Learned estimates of DFT results for possibly hypothetical materials (not first-principles results).

Calculations on the PbBi2S4 bilayer with ML-r2SCAN+rVV10 (remark: this method failed a lab check) yield a work of adhesion of 0.280 J/m^2.